Machine-learning estimates, not calculations

Compound & Space group & System & Functional & Remark & Result \\
\hline
α-quartz SiO$_{2}$ & - & migration of the iodine interstitial, -1 charge state & ML-estimated r2SCAN meta-GGA & - & migration barrier 0.34 eV \\
2H-WS$_{2}$ & - & H$_{\mathrm{i}}$–Be$_{\mathrm{W}}$ & ML-predicted HSE06 hybrid DFT & - & binding energy E$_{b}$ ((Be$_{\mathrm{W}}$-H$_{\mathrm{i}}$)[-] from Be$_{\mathrm{W}}$[2-] + H$_{\mathrm{i}}$[+], energy released on pairing) 1.99 eV \\
sinoite (Si$_{2}$N$_{2}$O) & - & K$_{\mathrm{i}}$–H$_{\mathrm{i}}$ & ML-estimated HSE06 hybrid DFT & - & binding energy E$_{b}$ (E$_{F}$ at the VBM, energy released on pairing) -0.53 eV \\
fluorite-type NiSi$_{2}$ & - & vacancy-assisted diffusion of substitutional lanthanum on nickel sites & ML-predicted r2SCAN meta-GGA & - & migration barrier 3.75 eV \\
MgO & - & Be$_{\mathrm{i}}$–Nb$_{\mathrm{Mg}}$ & estimated HSE06 hybrid DFT & shallow levels aren't counted & ε(2+/+) − E$_{v}$ 4.93 eV \\
AlN & - & Y$_{\mathrm{Al}}$–C$_{\mathrm{Al}}$ & surrogate HSE06 hybrid DFT & shallow levels aren't counted & ε(2+/+) − E$_{v}$ 0.44 eV \\
ordered Hf$_{0.5}$Zr$_{0.5}$O$_{2}$ & Pc & P$_{\mathrm{Hf}}$–Ge$_{\mathrm{Zr}}$, ordered mixed crystal & estimated HSE06 hybrid DFT & - & binding energy E$_{b}$ ((Ge$_{\mathrm{Zr}}$-P$_{\mathrm{Hf}}$)[5-] from Ge$_{\mathrm{Zr}}$[2-] + P$_{\mathrm{Hf}}$[3-], energy released on pairing) -0.18 eV \\
ZnSe & - & migration of the chromium interstitial, +1 charge state & ML-estimated HSE06 hybrid DFT & - & migration barrier 0.47 eV \\
theta-Al2O3 & C2/m & In on Al's site next to interstitial Cl & ML-estimated HSE06 hybrid DFT & - & binding energy E$_{b}$ ((In$_{\mathrm{Al}}$-Cl$_{\mathrm{i}}$)[2+] from In$_{\mathrm{Al}}$[0] + Cl$_{\mathrm{i}}$[2+], energy released on pairing) 0.16 eV \\
Si & - & Co$_{\mathrm{i}}$–V$_{\mathrm{Si}}$ & ML-estimated HSE06 hybrid DFT & shallow levels aren't counted & acceptor ionization energy (0/-) 0.68 eV \\
garnet Y$_{3}$Al$_{5}$O$_{12}$ & - & migration of the palladium interstitial, +2 charge state & estimated r2SCAN meta-GGA & - & migration barrier 0.95 eV \\
α-quartz GeO$_{2}$ & P3$_{1}$21 & Ti$_{\mathrm{Ge}}$–Cl$_{\mathrm{O}}$ & ML-HSE06 hybrid DFT & - & binding energy E$_{b}$ ((Cl$_{\mathrm{O}}$-Ti$_{\mathrm{Ge}}$)[+] from Cl$_{\mathrm{O}}$[+] + Ti$_{\mathrm{Ge}}$[0], energy released on pairing) 0.25 eV \\
ZnTe & - & vacancy-assisted diffusion of substitutional carbon on tellurium sites, -1 charge state & ML-r2SCAN meta-GGA & - & migration barrier 2 eV \\
LiTaO3 & R3c & Re migration by the interstitial mechanism, rhombohedral, charge +2 & ML-predicted r2SCAN meta-GGA & - & migration barrier 2.03 eV \\
ZnO & - & Cl$_{\mathrm{i}}$–V$_{\mathrm{Zn}}$ & ML-predicted HSE06 hybrid DFT & - & binding energy E$_{b}$ (neutral defects, energy released on pairing) 4.16 eV \\
GaN & - & V$_{\mathrm{N}}$–In$_{\mathrm{Ga}}$ & ML-HSE06 hybrid DFT & - & binding energy E$_{b}$ ((In$_{\mathrm{Ga}}$-V$_{\mathrm{N}}$)[-] from In$_{\mathrm{Ga}}$[0] + V$_{\mathrm{N}}$[-], energy released on pairing) 0.75 eV \\
4H-SiC & P6$_{3}$mc & C$_{\mathrm{Si}}$–Ag$_{\mathrm{Si}}$ & estimated HSE06 hybrid DFT & - & binding energy E$_{b}$ (neutral defects, energy released on pairing) 0.67 eV \\
rhombohedral perovskite LaAlO$_{3}$ & - & V$_{\mathrm{O}}$–Ga$_{\mathrm{Al}}$ & ML-predicted HSE06 hybrid DFT & - & binding energy E$_{b}$ ((Ga$_{\mathrm{Al}}$-V$_{\mathrm{O}}$)[2+] from Ga$_{\mathrm{Al}}$[0] + V$_{\mathrm{O}}$[2+], energy released on pairing) 0.17 eV \\
GaP & - & P$_{\mathrm{Ga}}$–Al$_{\mathrm{Ga}}$ & estimated HSE06 hybrid DFT & shallow levels aren't counted & ε(+/0) − E$_{v}$ 1.22 eV \\
ZrSiO4 & I41/amd & Ca on Si's site next to Ti on Zr's site & ML-predicted HSE06 hybrid DFT & - & binding energy E$_{b}$ ((Ca$_{\mathrm{Si}}$-Ti$_{\mathrm{Zr}}$)[2+] from Ca$_{\mathrm{Si}}$[2+] + Ti$_{\mathrm{Zr}}$[0], energy released on pairing) 0.79 eV \\
beta-Ga2O3 & C2/m & Fe on Ga's site next to Sc on Ga's site & ML-predicted HSE06 hybrid DFT & - & binding energy E$_{b}$ ((Fe$_{\mathrm{Ga}}$-Sc$_{\mathrm{Ga}}$)[-] from Fe$_{\mathrm{Ga}}$[-] + Sc$_{\mathrm{Ga}}$[0], energy released on pairing) 0.08 eV \\
baddeleyite-type HfO$_{2}$ & - & S$_{\mathrm{O}}$–Mo$_{\mathrm{Hf}}$ & estimated HSE06 hybrid DFT & shallow levels aren't counted & ε(6+/4+) − E$_{v}$ 1.09 eV \\
C & Fd$\bar{3}$m & Nb$_{\mathrm{C}}$–B$_{\mathrm{C}}$ & ML-HSE06 hybrid DFT & - & binding energy E$_{b}$ (E$_{F}$ at the VBM, energy released on pairing) 1.9 eV \\
InGaZnO$_{4}$ & P2/m & Sn$_{\mathrm{In}}$–Sc$_{\mathrm{Ga}}$, ordered mixed crystal & estimated HSE06 hybrid DFT & - & binding energy E$_{b}$ ((Sc$_{\mathrm{Ga}}$-Sn$_{\mathrm{In}}$)[+] from Sc$_{\mathrm{Ga}}$[0] + Sn$_{\mathrm{In}}$[+], energy released on pairing) 0.02 eV \\
diamond-cubic Ge & Fd-3m & Ga on Ge's site next to Zn on Ge's site & surrogate HSE06 hybrid DFT & - & binding energy E$_{b}$ ((Ga$_{\mathrm{Ge}}$-Zn$_{\mathrm{Ge}}$)[2-] from Ga$_{\mathrm{Ge}}$[-] + Zn$_{\mathrm{Ge}}$[2-] + h⁺, energy released on pairing) -0.38 eV \\
bixbyite In$_{2}$O$_{3}$ & - & vacancy-assisted diffusion of substitutional tantalum on indium sites, -1 charge state & estimated r2SCAN meta-GGA & - & migration barrier 3.14 eV \\
GaAs & - & Cr$_{\mathrm{i}}$–La$_{\mathrm{Ga}}$ & ML-predicted HSE06 hybrid DFT & - & binding energy E$_{b}$ (E$_{F}$ at the VBM, energy released on pairing) 0.26 eV \\
zinc-blende Si$_{0.5}$Ge$_{0.5}$ & F$\bar{4}$3m & S$_{\mathrm{Ge}}$–Bi$_{\mathrm{Si}}$, ordered mixed crystal & ML-estimated HSE06 hybrid DFT & shallow levels aren't counted & ε(+/0) − E$_{v}$ 0.95 eV \\
h-BN & - & H$_{\mathrm{i}}$–Fe$_{\mathrm{i}}$ & estimated HSE06 hybrid DFT & - & binding energy E$_{b}$ ((Fe$_{\mathrm{i}}$-H$_{\mathrm{i}}$)[-] from Fe$_{\mathrm{i}}$[0] + H$_{\mathrm{i}}$[-], energy released on pairing) 0.77 eV \\
zircon-type HfSiO$_{4}$ & - & migration of the iodine interstitial, +1 charge state & ML-HSE06 hybrid DFT & - & migration barrier 0.39 eV \\
Cu2O & Pn-3m & P on Cu's site next to S on O's site & estimated HSE06 hybrid DFT & shallow levels aren't counted & ε(2+/+) − E$_{v}$ 0.55 eV \\
zinc-blende AlAs & F-43m & Li on Al's site next to interstitial Li & ML-estimated HSE06 hybrid DFT & - & binding energy E$_{b}$ (neutral defects, energy released on pairing) 2.51 eV \\